Estimates for ideal, clean interfaces

We ran surrogate r²SCAN+rVV10 on tetragonal FePt(100) on a rhombohedral Bi₂Se₃(0001) substrate (remark: this method failed a lab check: work of separation) and found that its work of separation is 1.6 J/m².
When hexagonal Ru(0001) on an orthorhombic LaRhO₃(110) substrate is calculated with surrogate r²SCAN+rVV10 (remark: this method failed a lab check: work of separation), the work of separation is 2.5 J/m².
We ran surrogate r²SCAN+rVV10 on orthorhombic Ca₃SiO(110) on a rhombohedral KLuS₂(0001) substrate and found that its work of separation is 0.9 J/m².
We ran surrogate r²SCAN+rVV10 on Immm V3B4(001) on R-3m HgIn(10-14) and found that its work of separation is 2.7 J/m².
When tetragonal ZnGa₂S₄(100) on a rhombohedral Ga₂O₃(011̄2) substrate is calculated with surrogate r²SCAN+rVV10, the work of separation is 0.4 J/m².
When Pm-3m YPt3(110) on R-3m NaN3(11-20) is calculated with surrogate r²SCAN+rVV10 (remark: this method failed a lab check: work of separation), the work of separation is 1 J/m².
We ran surrogate r²SCAN+rVV10 on tetragonal Ta₃B₂(100) on a cubic RbF(100) substrate (remark: this method failed a lab check: work of separation) and found that its work of separation is 0.7 J/m².
When I4/mcm W5Si3(110) on P3121 AlAsO4(10-12) is calculated with surrogate r²SCAN+rVV10 (remark: this method failed a lab check: work of separation), the work of separation is 3 J/m².